Crystal, Space group, Method, Im ε_inter at ħω = 0.5 eV
Na-La-Pb compound NaLa6Pb, P4/mmm, ML-DFT (r2SCAN), 82
La2TiRuP2O2, P-4m2, ML-DFT (r2SCAN), 5.4
Mn3GeN, I4/mcm, ML-DFT (r2SCAN), 51
scandium indium selenide (Sc6InSe5), C2/m, ML-r2SCAN+rVV10, 28.2